Estimates for ideal, clean interfaces

1. C2/c CaGa4O7(100) on Fm-3m Ar(111): ML-r2SCAN+rVV10 W<sub>sep</sub> 0.16 J m-2
2. P213 ZrOS(100) on R-3m RbHoO2(0001): ML-r2SCAN+rVV10 W<sub>sep</sub> 0.52 J m-2
3. TaP(001)/TiSb<sub>2</sub>(101) interface: ML-r2SCAN+rVV10 W<sub>sep</sub> 3.48 J m-2
4. Sc<sub>4</sub>C<sub>3</sub>(110)/BaZnF<sub>4</sub>(010) interface: ML-r2SCAN+rVV10 W<sub>sep</sub> 1.24 J m-2
5. PdGa(110)/SiO<sub>2</sub>(001) [P4<sub>1</sub>2<sub>1</sub>2] interface: ML-r2SCAN+rVV10 (remark: this method failed a lab check: work of separation) W<sub>sep</sub> 1.44 J m-2
6. Ca(111) on TiSi2(111) (C54 structure): ML-r2SCAN+rVV10 (remark: this method has passed no lab check, and failed one on pairs that react) W<sub>sep</sub> 1.96 J m-2
7. Mg(10-10)/Ta<sub>2</sub>Si(101) interface: ML-r2SCAN+rVV10 W<sub>sep</sub> 2.35 J m-2
8. VNi<sub>3</sub>(001)/Zr<sub>3</sub>GeO<sub>8</sub>(001) interface: ML-r2SCAN+rVV10 (remark: this method failed a lab check: work of separation) W<sub>sep</sub> 3.17 J m-2